# A fitted model's guesses (not calculations)

Q: What does ML-r²SCAN+rVV10 give for the (3 0 1̄) face of ordered Sn₃As₃.₅P₀.₅ (C2)?
A: The IP is 5.12 eV.

Q: What does ML-r²SCAN+rVV10 give for the (0 1 1) face of Br₂I₂Ta (Immm)?
A: The IP is 6.07 eV.

Task: estimate the ML-r²SCAN+rVV10 result for the (101) surface of Cd2SiTe4 (I-42m).
Answer: IP 5.54 eV

Q: What does ML-r²SCAN+U+rVV10 give for the (0 1 0) face of MnO₅P₂ (Cmcm)?
A: The IP is 6.72 eV.

Task: estimate the ML-DFT-r2SCAN result for the (1 0 0) face of Ag₈S₆Si (Pna2₁).
Answer: IP 5.54 eV

Q: What does ML-DFT-r2SCAN give for the (100) surface of CaBeGa4C4 (Cm)?
A: The IP is 3.24 eV.

Task: estimate the ML-r²SCAN+rVV10 result for the (0001) face of strontium bismuth selenide SrBi₂Se₄ (R3̄m).
Answer: IP 6.28 eV

Task: estimate the ML-r²SCAN+rVV10 result for the (022̄1) face of Cu₃IIn₇Te₁₂Tl (R3).
Answer: IP 5.15 eV

Q: What does ML-DFT-r2SCAN give for the (0 1 2) face of strontium tellurite (SrTeO₃) (P2₁/c)?
A: The IP is 5.86 eV.

Task: estimate the ML-DFT-r2SCAN result for the (0 1 0) face of Al₃BeP₃Se (Pmn2₁).
Answer: IP 5.88 eV

Q: What does ML-r²SCAN+rVV10 give for the (1 1 0) face of GeN₂Sr (I4̄2d)?
A: The IP is 4.07 eV.

Task: estimate the ML-DFT-r2SCAN result for the (1 1 1̄) face of ordered K₁.₅Na₀.₅MoO₄ (C2/c).
Answer: IP 5.79 eV